| crystal | symmetry | case | functional | remark | result |
|---|---|---|---|---|---|
| Mo3NaO8Sc | P3m1 | - | ML-r2SCAN+U | without LO-TO splitting | highest-frequency Γ mode without LO–TO splitting 802 cm⁻¹ |
| amorphous Ta51Si23Y18Sc8 oxynitride with 40% N | - | - | ML-HSE06 | a learned potential made the glass | predicted gap with tail states 3.47 eV |
| GaS3Se2Y6 | C2/m | (131) facet | ML-RPBE | - | ΔE_ads(CH3) at the RPBE level 0.64 eV |
| C6H5IN2O2 | P-1 | - | ML-r2SCAN+rVV10 | - | electron band mass 5.2 m₀ |
| CaP (10-10) (P-62m) deposited on AlAs (110) (F-43m) | - | - | ML-r2SCAN+rVV10 with HSE06 band edges | - | valence band offset ΔEv (positive if lower in the substrate) 0.65 eV |
| AsCoO4 | P21 | neutral v_O center, oxygen chemical potential at its upper limit | ML-r2SCAN | - | defect formation energy 1.87 eV |
| Al6Cu4In2LaSe | I-4m2 | - | ML-r2SCAN+rVV10 | - | bulk modulus B 91 GPa |
| CsO2Sm | P63/mmc | - | ML-r2SCAN | - | effective hole mass 2.79 m₀ |
| AgLiO12Sb2Sm4 | Pnnm | - | ML-r2SCAN | without LO-TO splitting | highest-frequency Γ mode without LO–TO splitting 728 cm⁻¹ |
| As5K3O20Rb2Zn5 | I-4 | - | ML-r2SCAN | - | effective hole mass 14.9 m₀ |
| zircon-type ZrSiO4 | - | Ge_Si center | ML-HSE06 | further charges may be stable | trap level Et − Ev (+/0) 0.40 eV |
| P63/mmc MoTe2(0001) on R-3m LaSb5O12(10-14) | - | - | ML-r2SCAN+rVV10 | this method failed a lab check | work of separation W_sep 0.34 J m⁻² |